Machine-learning estimates, not calculations

Formula & Method & Remark & Result \\
\hline
Ba$_{2}$PbO$_{4}$(112) [I4/mmm] with a CaAgAs(0001) [P$\bar{6}$2m] overlayer & ML-r2SCAN+rVV10 & - & work of interfacial separation 1.6 J m-2 \\
Sn(100) [I4$_{1}$/amd] with a TiRe(110) [Pm$\bar{3}$m] overlayer & ML-r2SCAN+rVV10 & - & work of interfacial separation 3.5 J m-2 \\
ZrB$_{12}$(111) [Fm$\bar{3}$m] with a NbB$_{2}$(0001) [P6/mmm] overlayer & ML-r2SCAN+rVV10 & - & work of interfacial separation 7.9 J m-2 \\
MgGeN$_{2}$(100) [Pna2$_{1}$] with a Cu$_{2}$MgSiSe$_{4}$(010) [Pmn2$_{1}$] overlayer & ML-r2SCAN+rVV10 & - & work of interfacial separation 0.9 J m-2 \\
CaMg$_{2}$Bi$_{2}$(0001) [P$\bar{3}$m1] with an AlAs(110) [F$\bar{4}$3m] overlayer & ML-r2SCAN+rVV10 & - & work of interfacial separation 0.8 J m-2 \\
CoGe(001) [C2/m] with a NbIr(110) [P4/mmm] overlayer & ML-r2SCAN+rVV10 & - & work of interfacial separation 4.5 J m-2 \\
P21/c Co2Al9(101) on P63/mmc CaIn2P2(0001) & ML-r2SCAN+rVV10 & this method failed a lab check: work of separation & work of interfacial separation 1.8 J m-2 \\
I4/mmm TiH2(101) on Im-3m V(110) & ML-r2SCAN+rVV10 & - & work of interfacial separation 3.8 J m-2 \\
Ima2 Ca2Ga2O5(010) on Pbcn CaNb2O6(010) & ML-r2SCAN+rVV10 & - & work of interfacial separation 1.8 J m-2 \\
Al(100) [Fm$\bar{3}$m] with a Tb(0001) [P6$_{3}$/mmc] overlayer & ML-r2SCAN+rVV10 & - & work of interfacial separation 2.7 J m-2 \\
MoB(110) (α-MoB type) covered by V(110) & ML-r2SCAN+rVV10 & this method has passed no lab check, and failed one on pairs that react & work of separation (WoS) 5.2 J m-2 \\
Ni$_{3}$B(010) [Pnma] with a Sr(10$\bar{1}$1) [P6$_{3}$/mmc] overlayer & ML-r2SCAN+rVV10 & - & work of interfacial separation 2.7 J m-2 \\
TeO$_{2}$(101) (paratellurite type) covered by Re(0001) & ML-r2SCAN+rVV10 & this method failed a lab check: a work of adhesion's change between two substrates & work of separation (WoS) 1.6 J m-2 \\
Bi$_{4}$Se$_{3}$(0001) [R$\bar{3}$m] with a Ga(111) [Cmce] overlayer & ML-r2SCAN+rVV10 & - & work of interfacial separation 0.7 J m-2 \\
SnSe(100) [Pnma] with a ZrGe(001) [Pnma] overlayer & ML-r2SCAN+rVV10 & this method failed a lab check: work of separation & work of interfacial separation 0.8 J m-2 \\
La$_{2}$O$_{3}$(0001) (A-type sesquioxide type) covered by Sr(111) & ML-r2SCAN+rVV10 & this method failed a lab check: a work of adhesion's change between two substrates & work of separation (WoS) 0.7 J m-2 \\
Ca(001) on YVO4(110) (zircon structure) & ML-r2SCAN+rVV10 & this method failed a lab check: a work of adhesion's change between two substrates & work of separation (WoS) 1.3 J m-2 \\
YNi$_{2}$(111) [Fd$\bar{3}$m] with a Na(100) [Im$\bar{3}$m] overlayer & ML-r2SCAN+rVV10 & - & work of interfacial separation 1.2 J m-2 \\
TiSi(210) [Pnma] with a ZrSiSe(001) [P4/nmm] overlayer & ML-r2SCAN+rVV10 & - & work of interfacial separation 0.9 J m-2 \\
CdS(110) [F$\bar{4}$3m] with a TaN(10$\bar{1}$0) [P$\bar{6}$m2] overlayer & ML-r2SCAN+rVV10 & this method failed a lab check: work of separation & work of interfacial separation 0.5 J m-2 \\
HfRu(100) [Pm$\bar{3}$m] with a TaRu(101) [P4/mmm] overlayer & ML-r2SCAN+rVV10 & - & work of interfacial separation 5.1 J m-2 \\
AgMg(110) on TiO2(101) (rutile structure) & ML-r2SCAN+rVV10 & this method failed a lab check: a work of adhesion's change between two substrates & work of separation (WoS) 1.5 J m-2 \\
I-4 ZnGa2Se4(100) on I-42d ZnGeAs2(100) & ML-r2SCAN+rVV10 & - & work of interfacial separation 0.8 J m-2 \\
SrSe(100) [Fm$\bar{3}$m] with a Cu$_{2}$O(111) [Pn$\bar{3}$m] overlayer & ML-r2SCAN+rVV10 & - & work of interfacial separation 1.1 J m-2 \\
Nb$_{3}$Sn(110) [Pm$\bar{3}$n] with a TiSi$_{2}$(010) [Cmcm] overlayer & ML-r2SCAN+rVV10 & - & work of interfacial separation 4.9 J m-2 \\
LaRh$_{2}$(111) [Fd$\bar{3}$m] with a ThIr$_{5}$(0001) [P6/mmm] overlayer & ML-r2SCAN+rVV10 & - & work of interfacial separation 4.3 J m-2 \\
BaMg$_{2}$P$_{2}$(0001) [P$\bar{3}$m1] with an InTe(100) [Fm$\bar{3}$m] overlayer & ML-r2SCAN+rVV10 & this method failed a lab check: work of separation & work of interfacial separation 0.6 J m-2 \\
ZnSnF$_{6}$(01$\bar{1}$2) [R$\bar{3}$] with a Tl(10$\bar{1}$0) [P6$_{3}$/mmc] overlayer & ML-r2SCAN+rVV10 & this method failed a lab check: work of separation & work of interfacial separation 0.6 J m-2 \\
TlInTe$_{2}$(110) [I4/mcm] with a PdHg(110) [P4/mmm] overlayer & ML-r2SCAN+rVV10 & this method failed a lab check: work of separation & work of interfacial separation 1 J m-2 \\
CdAs$_{2}$(100) [I4$_{1}$22] with a MnSb(10$\bar{1}$1) [P6$_{3}$/mmc] overlayer & ML-r2SCAN+rVV10 & this method failed a lab check: work of separation & work of interfacial separation 1.2 J m-2 \\
Fm-3m Ag(110) on Pna21 ZnCl2(010) & ML-r2SCAN+rVV10 & this method failed a lab check: work of separation & work of interfacial separation 0.7 J m-2 \\
Ca$_{3}$SiO(100) [Pnma] with a NiAl(110) [Pm$\bar{3}$m] overlayer & ML-r2SCAN+rVV10 & this method failed a lab check: work of separation & work of interfacial separation 1.3 J m-2 \\